Output of a DFT surrogate for possibly hypothetical materials:

* TiS3 monolayer contacted by NbS2: ML-r²SCAN+rVV10 Wad (unrelaxed) 0.31 J m-2